Values estimated by a neural network for real and hypothetical materials (not first-principles results):

Task: estimate the ML-r2SCAN+rVV10 result for Sb3Sr2 (#71).
Answer: plasma frequency 4.23 eV

Task: estimate the ML-DFT (r2SCAN) result for Ca3MnN3 (P63/m).
Answer: plasma frequency 1.17 eV

Q: What does ML-DFT (r2SCAN) give for Co7Mg4N6 (#229)?
A: The plasma frequency is 1.55 eV.

Task: estimate the ML-DFT (r2SCAN) result for Al7Pt5 (#25).
Answer: plasma frequency 4.69 eV

Task: estimate the ML-DFT (r2SCAN) result for Hf4Ni3Sn (#14).
Answer: plasma frequency 2.41 eV

Q: What does ML-DFT (r2SCAN) give for NbV2Ga3 (Cm)?
A: The plasma frequency is 2.44 eV.

Task: estimate the ML-DFT (r2SCAN) result for LaZn3 (#62).
Answer: plasma frequency 3.02 eV

Q: What does ML-DFT (r2SCAN) give for Ga3Mg2Ru (#194)?
A: The plasma frequency is 4.17 eV.

Q: What does ML-DFT (r2SCAN) give for Ga4La2Mg3Sc (#2)?
A: The plasma frequency is 2.48 eV.

Q: What does ML-DFT (r2SCAN) give for Cu4Ga6Hf3Mg4Zn8 (#1)?
A: The r2SCAN plasma frequency is 3.76 eV.

Task: estimate the ML model of the bands' velocities (r2SCAN, with PBEsol's spin-orbit correction) result for Al2In3CuAg12 (P4/mmm).
Answer: r2SCAN plasma frequency 6.96 eV

Task: estimate the ML-DFT (r2SCAN) result for MgHfAu6 (C2/m).
Answer: plasma frequency 4.86 eV

Q: What does ML-DFT (r2SCAN) give for Al3CuSr3 (#12)?
A: The plasma frequency is 2.78 eV.

Q: What does ML-DFT (r2SCAN) give for FeRhPtCu (F-43m)?
A: The plasma frequency is 4.94 eV.

Q: What does ML-r2SCAN+rVV10 give for RbMnTe2 (I-4m2)?
A: The plasma frequency is 2.35 eV.

Q: What does ML-DFT (r2SCAN) give for Ca3Mg5Pt6 (#71)?
A: The plasma frequency is 3.98 eV.

Q: What does ML-DFT (r2SCAN) give for GaLa6Zn5 (#65)?
A: The plasma frequency is 3.11 eV.

Q: What does ML-DFT (r2SCAN) give for Al3Cd4NdSc4 (#156)?
A: The plasma frequency is 2.41 eV.

Task: estimate the ML-r2SCAN+rVV10, from the Fermi surface result for Au2In3 (#139).
Answer: mean intraband plasma frequency 7.80 eV

Q: What does ML-DFT (r2SCAN) give for Pd2SnSr (#59)?
A: The plasma frequency is 4.75 eV.

Task: estimate the ML-r2SCAN+U result for Rb3Mn2ScO9 (P21212).
Answer: plasma frequency 0.28 eV

Q: What does ML-DFT (r2SCAN) give for AlC8Cu7Ta32 (#8)?
A: The plasma frequency is 2.09 eV.

Q: What does ML-DFT (r2SCAN) give for CoMo2P4V (#164)?
A: The plasma frequency is 2.85 eV.

Task: estimate the ML-DFT (r2SCAN) result for Fe5TaTi4 (#123).
Answer: plasma frequency 3.86 eV